# Neural-network predictions for real and hypothetical materials (not first-principles results)

ML-DFT-r2SCAN run on Mg2AlNO2 [Pm], Al and Mg on each other's sites, charge: 0 finished: total energy change on exchanging the positions of two nearby atoms = 0.57 eV